Machine-learning estimates for possibly hypothetical materials (not calculations)

When Y3CoSe (P21/m) is calculated with ML-r2SCAN+rVV10, the formation energy is -0.82 eV/atom.
When an amorphous SiO$_2$–HfO$_2$ dielectric stack incorporating a layer of Ti–Ca–O with cation fractions of 75% Ti and 25% Ca is calculated with ML-DFT (r2SCAN) (remark: a learned potential made the glass; this method failed a lab check; the HfO2 is largely crystalline), the threshold shift is -0.266 V.
When Ru$_3$CoMn$_4$ (P4/mmm) is calculated with ML-DFT (r2SCAN), the bulk modulus is 191 GPa.
We ran ML-DFT (r2SCAN) on Zr12As3P4N (Cmmm) and found that its formation energy is -1.31 eV/atom.